ML-r²SCAN gives Hf3NRe2 in #213 an energy of cohesion of 7.38 eV atom⁻¹.
ML-r2SCAN+rVV10 predicts that Ce2CoCuSn4 in #38 has an energy of cohesion of 4.45 eV atom⁻¹.
ML-r²SCAN gives Bi5Pt10V12Zn3 in #70 an energy of cohesion of 4.67 eV atom⁻¹.
ML-r2SCAN+rVV10 gives GeNiO9Si3 in #188 an energy of cohesion of 5.98 eV atom⁻¹.
ML-r²SCAN gives ordered Ta0.5Nb0.5Sb2 in #8 an energy of cohesion of 4.35 eV atom⁻¹.
ML-r²SCAN predicts that AsMgPSn in #9 has an energy of cohesion of 3.21 eV atom⁻¹.
ML-r²SCAN gives Nb5W3 in Im-3m an energy of cohesion of 7.09 eV atom⁻¹.
ML-r²SCAN predicts that AgBa8Pd2 in #12 has an energy of cohesion of 2.78 eV atom⁻¹.
ML-r²SCAN predicts that Au2La2Rh in #127 has an energy of cohesion of 4.85 eV atom⁻¹.
ML-r2SCAN+rVV10 gives LaMgTe4Y in #1 an energy of cohesion of 4.39 eV atom⁻¹.
ML-r2SCAN+rVV10 predicts that F4GaNO2 in #148 has an energy of cohesion of 3.82 eV atom⁻¹.
ML-r²SCAN gives Sb3Sc2Zr in #62 an energy of cohesion of 4.60 eV atom⁻¹.
ML-r²SCAN predicts that Al3MoSr2 in #166 has an energy of cohesion of 3.46 eV atom⁻¹.
ML-r2SCAN+rVV10 gives AsCo2O6 in P-31m an energy of cohesion of 4.50 eV atom⁻¹.
ML-r²SCAN gives Fe8MnRh3 in #47 an energy of cohesion of 4.85 eV atom⁻¹.
ML-r²SCAN gives Al4Fe3Sc2 in #14 an energy of cohesion of 4.40 eV atom⁻¹.
ML-r2SCAN+rVV10 predicts that As3IrSe10Si2 in #131 has an energy of cohesion of 3.54 eV atom⁻¹.
ML-r²SCAN gives Ga3Hf4 in #191 an energy of cohesion of 5.35 eV atom⁻¹.
ML-r²SCAN predicts that FeHgO10RhSr5 in #99 has an energy of cohesion of 4.84 eV atom⁻¹.
ML-r²SCAN gives BaSrPd4As4 in Pmma an energy of cohesion of 4.02 eV atom⁻¹.
ML-r²SCAN gives In2K in #191 an energy of cohesion of 2.09 eV atom⁻¹.
ML-r2SCAN+rVV10 gives ordered La4As2.5Sb0.5 in #82 an energy of cohesion of 5.26 eV atom⁻¹.
ML-r²SCAN predicts that Ca4SiS2 in I-42d has an energy of cohesion of 4.19 eV atom⁻¹.
ML-r²SCAN gives Ag8Rh2Y in #148 an energy of cohesion of 3.50 eV atom⁻¹.